## Y3IrO7 (Cmcm), Y migration by the vacancy mechanism, charge: 3, path: the easiest
ML-r2SCAN on a learned potential's paths results
E_m: 1.86 eV

## BaRh2Si2 (Fmm2), Si migration by the interstitial mechanism, path: the easiest
ML-r2SCAN on a learned potential's paths results
E_m: 1.23 eV

## CoGa intermetallic (Pm-3m, cubic), diffusion of interstitial gallium, path: the easiest
ML-r2SCAN on a learned potential's paths results
E_m: 0.43 eV

## copper bismuth selenide CuBi4Se7 (P-43m, cubic), copper vacancy migration, ion charge: 2, path: the easiest
ML-HSE06 on a learned potential's paths results
E_m: 1.07 eV

## WSn2 intermetallic (Fddd, orthorhombic), tin vacancy migration, path: the easiest
ML-r2SCAN on a learned potential's paths results
E_m: 0.60 eV

## bismuth tetrathiophosphate (BiPS4) (I4_1/amd, tetragonal), diffusion of interstitial sulfur, path: the easiest
ML-r2SCAN on a learned potential's paths results
E_m: 0.49 eV

## Cs4Li2FeCo2SeCl19 (P-1, triclinic), chlorine vacancy migration, ion charge: -1, path: the easiest
ML-r2SCAN+U+rVV10 on a learned potential's paths results
E_m: 0.72 eV

## In2Te3Se2 (Cc, monoclinic), indium vacancy migration, ion charge: 1, path: the easiest
ML-r2SCAN on a learned potential's paths results
E_m: 0.84 eV

## manganese titanium oxide MnTi3O6 (R-3, rhombohedral), oxygen vacancy migration, path: the easiest
ML-r2SCAN on a learned potential's paths results
E_m: 1.03 eV

## Pt7ZnAs2 (I4/mmm), Pt migration by the interstitial mechanism, path: the easiest
ML-r2SCAN on a learned potential's paths results
E_m: 0.95 eV

## lanthanum silver oxide La3AgO6 (P2/m, monoclinic), diffusion of interstitial lanthanum, ion charge: 2, path: the easiest
ML-HSE06 on a learned potential's paths results
E_m: 1.44 eV

## Ca2Ge2AsP3 (C2, monoclinic), diffusion of interstitial calcium, ion charge: 2, path: the easiest
ML-r2SCAN on a learned potential's paths results
E_m: 0.44 eV